Neural-network predictions (not calculations).

[ML-r2SCAN+rVV10] BaCuPuS3 (Cmcm, #63) (remark: without LO-TO splitting): highest optical phonon frequency at Γ = 297 cm-1
[ML-r²SCAN] hafnium calcium lanthanum oxynitride glass (Hf0.46Ca0.42La0.12O0.76N0.507) (remark: a learned potential made the glass): εs = 18.7
[ML-r2SCAN+rVV10] amorphous Hf76Au24 oxide (remark: a learned potential made the glass): volumetric mass density = 9.52 g/cm^3
[ML-r²SCAN] ThSn2O4 (I4/mmm, #139): shear elastic modulus = 31.6 GPa